Rough figures, taken from calculations and perturbed at random

At the approximate hybrid DFT (HSE06) level, vacancy-mediated sulfur diffusion on the oxygen sublattice in MgO [Fm-3m] (rock-salt, +2 charge state) shows an E$_{m}$ (3D) of 1.97 eV. According to approximate DFT (r2SCAN), diffusion of interstitial gold in BAs [F-43m] (zinc-blende, -1 charge state) has an E$_{m}$ in the (1 1 -1) plane of 1.92 eV. At the approximate hybrid DFT (HSE06) level, diffusion of interstitial nickel in ZrO$_{2}$ [P2$_{1}$/c] (monoclinic, +2 charge state) (remark: At the highest saddle the closed shell isn't the lowest electronic state; If the spin changes on the way, to 2 unpaired electrons, the barrier in r2SCAN could be as low as 3.06 eV; If the spin changes on the way, to 2 unpaired electrons, the barrier in HSE06 could be as low as 2.79 eV) shows an E$_{m}$ in the (1 0 0) plane of 3.62 eV. According to approximate hybrid DFT (HSE06), diffusion of interstitial iron in Si$_{3}$N$_{4}$ [P6$_{3}$/m] (β-phase, neutral, unpaired electrons: 2) has a ΔE$_{m}$ ([0 0 1] direction) of 0.18 eV. At the approximate DFT (r2SCAN) level, vacancy-mediated carbon diffusion on the oxygen sublattice in HfO$_{2}$ [Pca2$_{1}$] (polar orthorhombic, neutral) shows a ΔE$_{m}$ ([0 0 1] direction) of 2.36 eV. At the approximate DFT (r2SCAN) level, Sn migration by the interstitial mechanism in SiGe [F-43m] (ordered zinc-blende, charge +2) (remark: In r2SCAN, at the highest saddle, a mostly empty level lies below the host's valence edge, so the defect may not quite hold this charge there; At the highest saddle the closed shell isn't the lowest electronic state) shows an E$_{m}$ (3D) of 2.15 eV. According to approximate DFT (r2SCAN), diffusion of interstitial cobalt in ZnS [F-43m] (zinc-blende, +1 charge state, unpaired electrons: 2) has an E$_{m}$ (3D) of 0.12 eV. At the approximate hybrid DFT (HSE06) level, N migration by the vacancy mechanism in SiC [F-43m] (3C, on Si's site, paired with a vacancy of Si, charge +1, unpaired electrons: 2) (remark: In r2SCAN a form with the empty site further from the guest, or the host further rearranged, lies up to 0.4 eV below the lowest compact form; In r2SCAN the search met a form with two or more host atoms on other elements' sites, 6.0 eV under the path's top; The r2SCAN search in 128 sites also met a path whose top is at only about 4.5 eV) shows an E$_{m}$ (3D) of 5.1 eV. At the approximate DFT (r2SCAN) level, Cr migration by the interstitial mechanism in YF3 [Pnma] (orthorhombic, charge +3, unpaired electrons: 3) (remark: The lowest form's or the saddle's largest moves, in the smaller cell and then in HSE06, add up to over 0.8 Å, so HSE06's value is less sure) shows a ΔE$_{m}$ ([0 1 0] direction) of 2.25 eV. At the approximate hybrid DFT (HSE06) level, diffusion of interstitial iron in InGaAs$_{2}$ [P-4m2] (ordered zinc-blende, +1 charge state, unpaired electrons: 3) (remark: The search reached its limit of time before it had tried every likely hop, so a lower path is likelier than usual) shows an E$_{m}$ in the (0 0 1) plane of 0.24 eV. According to approximate hybrid DFT (HSE06), diffusion of interstitial phosphorus in YOF [R-3m] (rhombohedral, +5 charge state) (remark: r2SCAN's barrier changed by -0.77 eV from the smaller supercell to the larger, so it may not be converged in the cell's size; In r2SCAN another form that isn't compact lies up to 0.1 eV below the one that the barrier counts from; In r2SCAN the search met a form with two or more host atoms on other elements' sites, 4.0 eV under the path's top; The r2SCAN search in 96 sites also met a path whose top is at only about 1.8 eV; The lowest form's or the saddle's largest moves, in the smaller cell and then in HSE06, add up to over 0.8 Å, so HSE06's value is less sure) has an E$_{m}$ in the (0 0 1) plane of 2.84 eV. According to approximate DFT (r2SCAN), diffusion of interstitial bromine in Y$_{3}$Al$_{5}$O$_{12}$ [Ia-3d] (garnet, -1 charge state) (remark: In r2SCAN a form with the displaced host atom further from the guest, or the host further rearranged, lies up to 0.9 eV below the lowest compact form) has an E$_{m}$ (3D) of 0.89 eV.